ML-r2SCAN+rVV10 gives a Mo<sub>3</sub>Si(100)/Sc<sub>2</sub>SiO<sub>5</sub>(11-1) [C2/c] stack (remark: this method failed a lab check) a work of separation of 1.65 J/m². ML-r2SCAN+rVV10 gives Na2KTa3O9·4H2O (space group P-1) a bulk modulus of 41.1 GPa.